Cu3Pd4Ir2 (space group C2/m) | ML-r2SCAN | resistivity–mean free path product along the worst axis 17.0 ×10⁻¹⁶ Ω m²
Sc₁₁V₄₂Ga₇CoNi (space group R3̄m, #166) | ML-r2SCAN | resistivity–mean free path product along the worst axis 28.0 ×10⁻¹⁶ Ω m²
La3Ta4P2Se2S (space group Pmmm) | ML-r2SCAN | resistivity–mean free path product along the worst axis 65 ×10⁻¹⁶ Ω m²
La5RhSn4 (space group I4/mmm) | ML-r²SCAN+rVV10 | resistivity–mean free path product along the worst axis 70 ×10⁻¹⁶ Ω m²
Sc2NiAl2 (space group C2/m) | ML-r2SCAN | resistivity–mean free path product along the worst axis 33.9 ×10⁻¹⁶ Ω m²
ZnY₂CrO (space group P4/mmm, #123) | ML-r2SCAN | resistivity–mean free path product along the worst axis 36.2 ×10⁻¹⁶ Ω m²
In₂Rh₄Ir₃ (space group C2/m, #12) | ML-r2SCAN | resistivity–mean free path product along the worst axis 17.7 ×10⁻¹⁶ Ω m²
TaPdAg (space group Imm2, #44) | ML-r2SCAN | resistivity–mean free path product along the worst axis 21.4 ×10⁻¹⁶ Ω m²
Ca2FePt3Ga4 (space group P-4m2) | ML-r2SCAN | resistivity–mean free path product along the worst axis 41.3 ×10⁻¹⁶ Ω m²
La₄AuO₃ (space group P2/c, #13) | ML-r²SCAN+rVV10 | resistivity–mean free path product along the worst axis 56 ×10⁻¹⁶ Ω m²
Cr₂OTe₄ (space group Cm, #8) | ML-r2SCAN | resistivity–mean free path product along the worst axis 142 ×10⁻¹⁶ Ω m²
MgCu₂Ge (space group Cmcm, #63) | ML-r2SCAN | resistivity–mean free path product along the worst axis 15.5 ×10⁻¹⁶ Ω m²